Estimated by a model fitted to DFT

crystal; symmetry; case; functional; result
4H-SiC; -; complex of a niobium-on-silicon substitution and a manganese interstitial; estimated hybrid DFT (HSE06); binding energy (positive if they attract) (Nb_Si(+1) + Mn_i(+2) → Nb_Si–Mn_i(+3)) -0.28 eV
monoclinic ZrO2; P21/c; Ca on Zr's site next to interstitial Cl; ML-estimated hybrid DFT (HSE06); binding energy (positive if they attract) (Ca_Zr(-2) + Cl_i(+1) → Ca_Zr–Cl_i(-1)) 1.06 eV
zinc oxide ZnO; -; complex of a manganese-on-zinc substitution and a fluorine interstitial; surrogate hybrid DFT (HSE06); binding energy (positive if they attract) (Fermi level at mid-gap) 0.75 eV
corundum (Al₂O₃); -; complex of a lutetium-on-aluminum substitution and a titanium-on-aluminum substitution; ML-estimated hybrid DFT (HSE06); binding energy (positive if they attract) (Fermi level at mid-gap) 0.14 eV